Estimated by a model fitted to DFT

[ML-HSE] 2H-MoS2 in #194, tungsten–zinc complex (W(Mo)–Zn(Mo)): binding energy of the complex (W(Mo) (q = 0) + Zn(Mo) (q = -1) → (W(Mo)-Zn(Mo)) (q = -1), energy released on pairing) = 0 eV
[surrogate HSE] wurtzite GaN, barium–rhenium complex (Ba(Ga)–Re(Ga)): binding energy of the complex (Ba(Ga) (q = 0) + Re(Ga) (q = +2) → (Ba(Ga)-Re(Ga)) (q = +2), energy released on pairing) = 1.21 eV
[ML-HSE] 4H-SiC in P63mc, Ga on Si's site next to vanadium (V, which isn't a vacancy) on Si's site: binding energy of the complex (Ga(Si) (q = -1) + vanadium(Si) (q = +1) → (Ga(Si)-vanadium(Si)) (q = 0), energy released on pairing) = 0.61 eV
[ML-estimated HSE] HfO2 in Pca21, Ca on Hf's site next to W on Hf's site: binding energy of the complex (Ca(Hf) (q = -2) + W(Hf) (q = +2) → (Ca(Hf)-W(Hf)) (q = 0), energy released on pairing) = 0.98 eV
[ML-HSE] ordered Hf0.5Zr0.5O2 in #7, silicon–lithium complex (Si(O)–Li(i)), compositionally ordered alloy: binding energy of the complex (Si(O) (q = +4) + Li(i) (q = +1) → (Si(O)-Li(i)) (q = +5), energy released on pairing) = -0.22 eV
[surrogate HSE] α-Al2O3, barium–iron complex (Ba(Al)–Fe(Al)): binding energy of the complex (Ba(Al) (q = 0) + Fe(Al) (q = 0) → (Ba(Al)-Fe(Al)) (q = 0), energy released on pairing) = 0.92 eV
[ML-predicted HSE] monoclinic Ga2O3, molybdenum–silicon complex (Mo(Ga)–Si(Ga)): binding energy of the complex (Fermi level at the host's own trapped hole's level, energy released on pairing) = -0.87 eV
[ML-HSE] h-BN in #194, niobium–cobalt complex (Nb(B)–Co(i)): binding energy of the complex (neutral pair from neutral constituents, energy released on pairing) = 2.49 eV
[estimated HSE] α-BeO, lithium–zinc complex (Li(Be)–Zn(Be)): binding energy of the complex (Li(Be) (q = -1) + Zn(Be) (q = -2) → (Li(Be)-Zn(Be)) (q = -3), energy released on pairing) = -0.97 eV
[ML-HSE] ceria (CeO2), gallium–tin complex (Ga(O)–Sn(Ce)): binding energy of the complex (Ga(O) (q = +1) + Sn(Ce) (q = 0) → (Ga(O)-Sn(Ce)) (q = +1), energy released on pairing) = 1.39 eV
[ML-estimated HSE] 2H-WSe2, pair made of an interstitial chromium atom and an interstitial vanadium atom: binding energy of the complex (Cr(i) (q = +1) + vanadium(i) (q = +2) → (Cr(i)-vanadium(i)) (q = +3), energy released on pairing) = -0.26 eV
[estimated HSE] monoclinic ZrO2, tin–yttrium complex (Sn(Zr)–Y(Zr)): binding energy of the complex (neutral pair from neutral constituents, energy released on pairing) = 0.29 eV
[surrogate HSE] rhombohedral perovskite AlLaO3, hafnium–niobium complex (Hf(La)–Nb(Al)): binding energy of the complex (Fermi energy at the valence band edge, energy released on pairing) = 0.02 eV
[estimated HSE] tetragonal SnO, potassium–cobalt complex (K(Sn)–Co(i)): binding energy of the complex (K(Sn) (q = -1) + Co(i) (q = +2) → (K(Sn)-Co(i)) (q = +1), energy released on pairing) = 0.63 eV
[ML-estimated HSE] β-Si3N4, aluminum–zirconium complex (Al(Si)–Zr(Si)): binding energy of the complex (neutral pair from neutral constituents, energy released on pairing) = 0.07 eV
[ML-predicted HSE] zincblende GaAs in #216, lutetium–zinc complex (Lu(Ga)–Zn(Ga)): binding energy of the complex (Fermi energy at the valence band edge, energy released on pairing) = 0.03 eV